Learned estimates of DFT results (not calculations)

According to ML-r2SCAN+U, a neutral O vacancy defect (v_O) in WFe2MgSr6O14 [P4/n] (O-rich regime) has a defect formation energy of 0.7 eV. At the ML-r2SCAN+rVV10 with HSE06 band edges level, Pm-3m NiAl(111) on Fm-3m CaO(100) (remark: this method failed a lab check) shows an electron injection barrier of 1.6 eV. According to ML-r2SCAN+rVV10 with HSE06 band edges, interstitial Li in MgCd4S5 [I-4] (in the growth that favours it most) (remark: further charges may be stable) has a formation energy (EF = Eg/2) of -0.2 eV. At the ML-HSE06+SOC level, an In0.3125Al0.6875As0.375Sb0.625/In0.125Al0.875As0.125Sb0.875 heterostructure on GaSb(110) (remark: this method failed a lab check) shows a band offset VBM(In0.3125Al0.6875As0.375Sb0.625) − VBM(In0.125Al0.875As0.125Sb0.875) of -0.1 eV. At the ML-r2SCAN+U level, V2Cd2BaO8 [I4_1/acd] shows an effective mass of holes of 6 mₑ. At the ML-r2SCAN+rVV10 level, a two-layer Cu3Se2O6I2 slab (remark: this method failed a lab check) shows a work of separation of 0.26 J m-2. At the ML-DFT-HSE06 level, a HfBa2Te2Se2(210) slab [I4/mmm] (from the bulk band edges) shows an ionization potential (IP) of 5.0 eV. According to ML-DFT-r2SCAN, the interface between largely disordered BaRe and HfO2, with 7 O/nm² at the interface (remark: a learned potential made the glass) has a rigid work of separation of 2.6 J m-2. According to ML-r2SCAN+rVV10, a ZnCu3Se4(0001) slab [P3m1] has a surface energy per unit area of 0.5 J m-2. According to ML-DFT-r2SCAN, Ir5Mo3Sn2Ni8 [P-3m1] has a plasma frequency of 2.8 eV. According to ML-r2SCAN+rVV10, tin indium gallium oxide glass (In/(Sn+In+Ga) = 0.44, Ga/(Sn+In+Ga) = 0.07) (remark: a learned potential made the glass) has a material density of 6.7 g/cm^3. At the ML-HSE06+SOC level, In0.375Ga0.625As/GaAs on In0.375Ga0.625P(001) (remark: this method failed a lab check) shows a band offset CBM(GaAs) − CBM(In0.375Ga0.625As) of 0.3 eV. At the ML-DFT-HSE06 level, HfRu8Si7 [R3] shows an estimated E_gap of 0.5 eV. At the ML-r2SCAN+rVV10 level, Hf0.61Y0.39O1.8 glass (remark: a learned potential made the glass) shows a formation energy per atom of -3.8 eV atom⁻¹. According to ML-DFT-HSE06, the (100) surface of LaCoB3O7 [C2/c] (from the bulk band edges) has an ionization potential (IP) of 6.0 eV. According to ML-r2SCAN+rVV10 with HSE06 band edges, Pnma BeAl2O4(101) on I-42d AgAlTe2(110) has a band offset VBM(BeAl2O4) − VBM(AgAlTe2) of -3.5 eV.